Ba2ZnMoO6 in Fm-3m, Ho on Ba's site by ML-HSE06 (remark: further charges may be stable; 4f levels left out) -> donor level (0/+) above Ev 3.08 eV
La2Cu6P3 in P-62m, (11-21) surface by ML-r²SCAN -> vacuum work function 3.58 eV
Nb24VGa9C16 in P-6m2 by ML-PBEsol -> estimated band gap 0.00 eV
Ba8PdPt2Au in P2/m, (0 1 1) surface by ML-r²SCAN -> vacuum work function 2.34 eV